ML estimates for real and hypothetical materials:

At the ML-DFT (r2SCAN) level, Y₄ScZn₂Cu (space group Cmce, orthorhombic) shows a stiffness coefficient c12 of 37 GPa.

At the ML-DFT (r2SCAN) level, Zr₅CrFe₄Pt₂Au₂ (space group Pmmm, orthorhombic) shows a dielectric loss factor ε″ at 633 nm wavelength of 23.0.